Predictions of a model fitted to DFT for materials that may not exist

When the Ta2Se3(10-1)/Cu2CdSnTe4(001) contact is calculated with ML-r²SCAN+rVV10 with HSE06 band edges (remark: this method failed a lab check), the electron barrier is 0.28 eV. We ran ML-r²SCAN+rVV10 with HSE06 band edges on the LaCu2(10-10)/HfS2(0001) contact (remark: this method failed a lab check) and found that its electron barrier is 0.23 eV.